Predictions of a model fitted to DFT for possibly hypothetical materials (not first-principles results)

When cubic Cs₂SnCl₆(100) on cubic ZnS(100) is calculated with ML-r2SCAN+rVV10 with HSE06 band edges, the valence band offset E_v(film) − E_v(substrate) is -2.0 eV.